Crystal  Symmetry  System  Functional  Phononic part of the thermal conductivity [W m⁻¹ K⁻¹]
F1 Ni5 O12 V3  P63/m  T = 300 K  ML-DFT (r2SCAN)  6.4
β-AlF3  -  T = 300 K  ML-DFT (r2SCAN)  11.9
Hg1 S1 Se4 Zn4  Imm2  T = 300 K  ML-DFT (r2SCAN)  2.81
Ba3 O5 Zn2  C2/c  T = 300 K  ML-DFT (r2SCAN)  1.78
As1 Se3 Y3  P63/m  T = 300 K  ML-r2SCAN+rVV10  2.67
Cd1 Cs1 Lu1 Te3  Cmcm  T = 300 K  ML-r2SCAN+rVV10  1.08
SrBAsO5  P3121  at 300 K  ML-DFT (r2SCAN)  1.39
Ge1 K2 N2  Ibam  T = 300 K  ML-r2SCAN+rVV10  4.8